Surrogate-model predictions

estimated r²SCAN+rVV10 predicts that Ca(001) on ZrC(110) (rock salt structure) (remark: this method has passed no lab check, and failed one on pairs that react) has a work of separation of 2.73 J/m².
estimated r²SCAN+rVV10 gives NaCl(110) (Fm-3m) with a CdZnTe2(100) (P-4m2) [zincblende (110)] overlayer a work of separation of 0.23 J/m².
estimated r²SCAN+rVV10 gives Gd2BiO2(001) (I4/mmm) with an YB12(100) (Fm-3m) overlayer a work of separation of 3.04 J/m².
estimated r²SCAN+rVV10 gives LuS(100) (Fm-3m) with an Ir(111) (Fm-3m) overlayer a work of separation of 3.31 J/m².
estimated r²SCAN+rVV10 predicts that Fd-3m HfMo2(111) on Pnma LaGaO3(110) (remark: this method failed a lab check: work of separation) has a work of separation of 3.08 J/m².
estimated r²SCAN+rVV10 gives LaCuO2(01-12) (R-3m) with a PbTiO3(100) (P4mm) overlayer a work of separation of 1.65 J/m².
estimated r²SCAN+rVV10 predicts that SnO2(110) (P42/mnm) with a MoS2(0001) (R3m) overlayer has a work of separation of 0.38 J/m².
estimated r²SCAN+rVV10 predicts that Pm-3m TbZn(110) on Pnma GdScO3(110) (remark: this method failed a lab check: work of separation) has a work of separation of 1.54 J/m².